All values below are estimates from a machine-learned model of what the named method would give, not calculations or measurements. Some random noise has been added.

When an extra gold atom between lattice sites where a-Ta₀.₇La₀.₃O₂.₂ meets Si(100) (remark: an idealized interface; a learned potential made the glass) is treated with ML-estimated r2SCAN, the interface segregation energy (referenced to the dopant inside the semiconductor, negative if the best interface site attracts it) is -0.77 eV.
The ML-estimated HSE06 pairing energy (positive means attraction) for neutral pair from neutral constituents for the vacancy-Zn pair (V_O–Znᵢ) in cubic yttrium oxide (Ia-3) is about 3.3 eV.
System: the (Sb_O + Sr_Sn) complex in α-tin(II) oxide (P4/nmm); functional: ML-estimated HSE06; pair binding energy (> 0 is attractive) for neutral defects: -0.43 eV.
The interfacial work of separation that ML-estimated r²SCAN+rVV10 assigns to a layer of Nb(110) on a substrate of tetragonal zirconia-structured HfO₂(101) with 7.4 atoms/nm² of hydrogen sandwiched between them (remark: this method failed a lab check: a work of adhesion's change between two substrates) is 1.36 J/m².
If ML-estimated HSE06 is used for the Cl_S–O_i center in zinc-blende ZnS (F-43m), the resulting association energy (positive = bound) for neutral defects is about 2.82 eV.
For reference, the ML-estimated HSE06 binding energy (positive if they attract) (between neutral defects) for the W-Zn pair (W(Ge)–Zn(i)) in diamond-cubic germanium (Fd-3m) is 1.9 eV.
Note on the Cl-Hf pair (Cl<sub>i</sub>–Hf<sub>Ge</sub>) in Ge: association energy for neutral defects (> 0 is attractive) with ML-estimated HSE06 is about 1.3 eV.
Estimated relaxed separation energy per unit area for a layer of Cu(111) on a substrate of ZrO2-terminated BaZrO₃(001) with a sheet density of 1.9e14 oxygen atoms per cm² sandwiched between them (remark: this method failed a lab check: a work of adhesion's change between two substrates) (ML-estimated r²SCAN+rVV10): 1.5 J/m².
When one copper atom in an interstitial position added to a dopant-vacancy complex of composition Si4V in Ge is treated with ML-estimated HSE06, the trapping energy (energy released when the neutral cluster binds one more neutral interstitial) is about 3.8 eV.
The ML-estimated r²SCAN+rVV10 value of the film-substrate work of separation (including relaxation, with the impurity remaining on the surface where it is more stable) for a film of Zr(0001) on Ti-terminated TiB₂(0001) with carbon impurities at 1.3e15 cm⁻² at the interface (remark: this method has passed no lab check, and failed one on pairs that react) is 5.4 J/m².
In this work, the binding energy (positive if they attract) (between neutral defects) for the N_{i}-C_{O} complex in cassiterite (stannic oxide) at the ML-estimated HSE06 level is about 4.4 eV.
